Properties predicted by machine learning for real and hypothetical materials.

When Ca3Ta3B10N9O12 in No. 2 is calculated with ML-r2SCAN meta-GGA, the elastic constant (C12) is 84 GPa.
When Sr2S3 in No. 36 is calculated with ML-DD-r²SCANH, the excess of the least direct gap over the band gap by DD-r2SCANH is 0.033 eV.
We ran ML-r²SCAN+U on BaCoVF6 in No. 149 and found that its vibrational free energy (1000 K) is -321 meV/atom.
When Au2TeO in No. 8 is calculated with ML-r²SCAN+rVV10, the elastic constant (C12) is 31 GPa.
We ran ML-r2SCAN meta-GGA on MgHf(AsO4)2 in No. 119 (300 K) and found that its median lifetime (heat carriers) is 6.7 ps.
When MnNi3Ge2 in No. 164 is calculated with ML-r2SCAN meta-GGA, the highest plasma frequency is 4.43 eV.
We ran ML-r²SCAN+SOC on Fr2TlGaF6 in No. 225 and found that its conduction spin splitting coefficient α is 0.0000 eV Å.
When La5Rh2Zn5 in No. 12 is calculated with ML-r2SCAN meta-GGA, the plasmonic quality −ε1/ε2 at 633 nm is 0.38.